Estimates for ideal, clean interfaces

R-3m Ba3P2O8(0001) on P-3m1 MgI2(0001) was studied in ML-predicted r2SCAN+rVV10, where its W_sep equals 0.2 J/m2. a film of rhombohedral PtCoO2(0001) on orthorhombic BaSiN2(010) was studied in ML-predicted r2SCAN+rVV10 (remark: this method failed a lab check: work of separation), where its W_sep equals 2.1 J/m2. Within ML-predicted r2SCAN+rVV10, a film of cubic Au(111) on orthorhombic LaOS(110) (remark: this method failed a lab check: work of separation) is found to have a W_sep of 0.8 J/m2. Within ML-predicted r2SCAN+rVV10, I-42d SiO2(001) on P2/c MgWO4(010) is found to have a W_sep of 1.8 J/m2. Within ML-predicted r2SCAN+rVV10, a film of tetragonal In(101) on cubic K2Te(111) (remark: this method failed a lab check: work of separation) is found to have a W_sep of 0.3 J/m2. a film of cubic NdPt2(111) on cubic HfC(100) was studied in ML-predicted r2SCAN+rVV10, where its W_sep equals 2.5 J/m2. Within ML-predicted r2SCAN+rVV10, a film of cubic ScAl3(100) on monoclinic BiSe2(100) (remark: this method failed a lab check: work of separation) is found to have a W_sep of 1.9 J/m2. NaCl(110) (rock salt structure) with a Ga(010) overlayer was studied in ML-predicted r2SCAN+rVV10 (remark: this method failed a lab check: a work of adhesion's change between two substrates), where its W_sep equals 0.3 J/m2.